Estimated by a model fitted to DFT

Formula; Method; Remark; Work of separation [J/m²]
aluminum(001) coating on ruthenium dioxide (101) (rutile structure); estimated r²SCAN+rVV10; this method has passed no lab check, and failed one on pairs that react; 4.17
dihafnium silicide (211)/zirconium dihydride (101); estimated r²SCAN+rVV10; -; 2.71
Sb₂TeSe₂(0001)/tetragonal hafnium oxide (101); estimated r²SCAN+rVV10; -; 0.32
molybdenum phosphide (0001)/Ba₅Nb₄O₁₅(0001); estimated r²SCAN+rVV10; this method failed a lab check: work of separation; 1.51